# A fitted model's guesses for materials that may not exist (not first-principles results)

When monoclinic RbCsSiS3 (space group C2/m) (at 300 K) is calculated with ML-r²SCAN+rVV10, the k_L (no isotope scattering) is 0.59 W/(m·K).
When Pb3ZrO5 (space group Pca21) is calculated with ML-r²SCAN, the shear modulus is 23.1 GPa.
We ran ML-RPBE on the (100) orthorhombic Zn2Sc5Sb surface (space group Cmcm) and found that its DFT-RPBE adsorption energy E_ads of H is -1.00 eV.
We ran ML-r²SCAN+rVV10 on amorphous Al65Mo22H13 at 2.535 g/cm³ (remark: a learned potential made the glass) and found that its formation energy per atom is 0.10 eV per atom.
When crystalline Ir3Ag on amorphous Al2O3 with 2 O/nm² between them is calculated with ML-r²SCAN (remark: a learned potential made the glass; this method failed a lab check), the Φ_m,eff is 5.48 eV.
When Ba(110) on SrO-ended SrTiO3(001) (cubic perovskite structure) is calculated with ML-r²SCAN+rVV10 with HSE06 band edges, the E_c − E_F at the interface is 0.04 eV.
When the (100) tetragonal Rh2BaSb2 surface (space group I4/mmm) is calculated with ML-r²SCAN, the surface formation energy is 0.65 J/m2.
We ran ML-r²SCAN with HSE06 band edges on La at the Sr position in rhombohedral CuSr2O2Br (space group R-3m) (in the growth that favours it most) (remark: further charges may be stable) and found that its formation energy with the Fermi level at midgap is 1.08 eV.
We ran ML-r²SCAN on a (100) slab of triclinic NiSb2O6 (nickel antimonate) (space group P-1) (from the bulk band edges) and found that its ionization potential is 8.05 eV.
We ran ML-r²SCAN+rVV10 on WB(001) (I41/amd) on La(0001) (P63/mmc) (remark: this method failed a lab check) and found that its ideal work of separation (W_sep) is 3.22 J/m2.
We ran ML-r²SCAN+rVV10 on the (100) surface of Rh5Sn4Ga (space group C2/m) and found that its work function φ is 4.61 eV.
When monolayer h-BN on ZrN(100) is calculated with ML-r²SCAN+rVV10 with HSE06 band edges (remark: this method failed a lab check), the E_c − E_F at the interface is 0.72 eV.
When the (010) orthorhombic Ga2Fe4O9 surface (space group Cmcm) is calculated with ML-r²SCAN, the ionization potential is 6.37 eV.
When SrGa2Te2Se2 (space group P63/mcm) (at 300 K) is calculated with ML-r²SCAN+rVV10, the k_L (no isotope scattering) is 1.81 W/(m·K).
When orthorhombic Ga2SeO6 (space group Pmn21) is calculated with ML-r²SCAN, the Tr(κ_L)/3 of the isotopically pure material at 300 K (BTE, r2SCAN functional) is 9.9 W/(m·K).
When the (100) monoclinic V6Ti2Sc4AsP2 surface (space group C2) is calculated with an ML model of the study of adsorption in HSE06+D4 (starting from r²SCAN+rVV10's structures), the HSE06+D4 adsorption energy of sulfur is -3.88 eV.
We ran ML-r²SCAN on the (20-1) monoclinic ReW2Ca2TlO12 surface (space group C2/c) (from the bulk band edges) and found that its ionization potential is 6.91 eV.
We ran ML-r²SCAN and HSE06 on monoclinic LaCl2F (space group C2/c) and found that its static dielectric constant ε_0 is 11.0.
We ran ML-r²SCAN+rVV10 on PdCu3(100) (Pm-3m) on Fe3C(110) (Pnma), coincidence cell 2 (remark: this method failed a lab check) and found that its ideal work of separation (W_sep) is 3.67 J/m2.
We ran ML-r²SCAN, quasi-harmonic to first order on Ta20BeSi3B (space group P312) and found that its α_V/3 at 300 K (r2SCAN) is 6.0 10⁻⁶/K.
We ran ML-r²SCAN on tetragonal Ru4Hf3Sc (space group P4/mmm) and found that its predicted bandgap energy is 0.00 eV.
When crystalline Sr3Ru in contact with HfO2 is calculated with ML-r²SCAN (remark: a learned potential made the glass), the unrelaxed work of adhesion is 2.74 J/m2.
When monoclinic AuCuSr3 (space group C2/m) is calculated with ML-r²SCAN, the formation enthalpy is -0.32 eV per atom.
When the junction between Zn0.4375Mg0.5625Se0.3125Te0.6875 and In0.8125Al0.1875As0.5Sb0.5, pseudomorphic on GaSb(001) is calculated with ML-HSE06 + SOC (remark: this method failed a lab check), the valence band discontinuity ΔE_v (positive if higher in Zn0.4375Mg0.5625Se0.3125Te0.6875) is -1.00 eV.